Machine-learning estimates, not calculations

{"compound": "β-MoTe2(001) on an AgGaTe2(101) substrate", "method": "ML-estimated r2SCAN+rVV10", "remark": "this method failed a lab check: work of separation", "work of separation (WoS) [J/m2]": 0.2}